CuGeO₃ (copper germanate) (space group No. 14), (1 1 3̄) face, from the bulk band edges | ML-r²SCAN | ionization energy 6.81 eV
scheelite-type hafnium germanate (1 0 1), from the bulk band edges | ML-HSE | ionization energy 7.91 eV
SmAlS₃ (1 1 0) (space group No. 33), from the bulk band edges | ML-r²SCAN (remark: 4f levels left out) | ionization energy 6.60 eV
Ba₂SiO₄ (barium orthosilicate) (space group No. 139), (1 0 1) face, from the bulk band edges | ML-r²SCAN | ionization energy 3.64 eV
Pb5MnO6 (space group C2/m), (10-1) surface, from the bulk band edges | ML-HSE | ionization energy 4.43 eV
K3Ta6Sn3PO22 (space group Cm), (010) surface, from the bulk band edges | ML-HSE | ionization energy 6.58 eV
ZnP₂ (zinc diphosphide) (space group No. 14), (0 2 1) face, from the bulk band edges | ML-r²SCAN | ionization energy 4.88 eV
CsCuScF6 (space group Imma), (211) surface, from the bulk band edges | ML-r²SCAN | ionization energy 6.47 eV